the AgNbO$_3$–SrTiO$_3$ heterointerface grown on NdScO$_3$(001) was studied in an ML model of a dielectric-dependent hybrid + spin-orbit coupling (remark: this method failed a lab check), where its electron barrier from the first layer into the second equals 0.61 eV.